Rough figures, taken from calculations and perturbed at random.

Estimated metastable Ec − ε(3−/4−) for a complex of a P atom occupying a Si lattice site and a F atom occupying an O lattice site in zircon-type ZrSiO4 (remark: some electrons of F_O–P_Si(-4) may be the host's own) (approximate HSE06): 1.23 eV.
This section concerns a Ti2Pd/Ge(110) stack (remark: this method failed its lab check), whose φBp in approximate r2SCAN with HSE06 band edges is 0.91 eV.
The ΔEc (CaO relative to Y2MoO6) that approximate r2SCAN+rVV10 with HSE06 band edges assigns to Fm-3m CaO(100) on C2/c Y2MoO6(110) is 4.14 eV.
For a complex of a F atom occupying an O lattice site and a F atom occupying an O lattice site in rutile (TiO2) (remark: sensitive to the host's soft mode), the approximate r²SCAN E(d = 4.45 Å) − E(nearest pair) for q = +2 (lowest found) is about 0.01 eV.
Within approximate r2SCAN+rVV10 with HSE06 band edges, the φBn for a film of PtSb(10-11) on CoF2(110) (remark: this method failed a lab check: a barrier's change between two metals on one substrate) comes to about 3.00 eV.
Entry for AlSi on amorphous Al2O3 (remark: a learned potential made the glass): approximate r²SCAN unrelaxed W_sep = about 2.5 J/m².
Approximate r²SCAN puts the association energy for (Al_Zr–Al_Zr)′′ formed from Al_Zr′ + Al_Zr′ (positive = bound) for a complex of an Al atom occupying a Zr lattice site and an Al atom occupying a Zr lattice site in ordered Hf0.5Zr0.5O2 (Pc, ordered mixed crystal) at 0.19 eV.
If approximate r2SCAN+rVV10 with HSE06 band edges is used for 1L-SnSe2/1L-antimonene (remark: unreliable, as it has next to no gap; this method failed a lab check: barrier for holes), the resulting ΔEv (antimonene relative to SnSe2) is 1.14 eV.
